crystal, space group, system, functional, result
ZrTa5N5, C2/m, (101) slab, ML-DFT (r2SCAN), work function 3.09 eV
BaMgGaSn2, I-4m2, -, ML-DFT (r2SCAN), bulk modulus B 40.9 GPa